Output of a DFT surrogate for known or invented materials (not first-principles results)

ML-DFT (r2SCAN) run on Ca₂RhBi₃Sn₄ in P4̄m2, tetragonal finished: reflectivity for light of wavelength 550 nm = 57.6 %
ML-DFT (r2SCAN) run on Mo₂NbAu in P4/mmm, tetragonal finished: reflectivity for light of wavelength 550 nm = 61.0 %